{"compound": "Zn6Hf2N6ClF", "space_group": "Fm-3m", "method": "ML-DFT-r2SCAN", "static relative permittivity": 41.5}
{"compound": "Ag2HgSiSe2S2", "space_group": "C2", "method": "ML-r2SCAN and r2SCAN+rVV10", "static relative permittivity": 14.0}
{"compound": "SrLa2WO7", "space_group": "#14", "method": "ML-DFT-r2SCAN", "static relative permittivity": 25.7}
{"compound": "Y2SnSe4", "space_group": "#36", "method": "ML-r2SCAN+rVV10 and HSE06", "static relative permittivity": 29.0}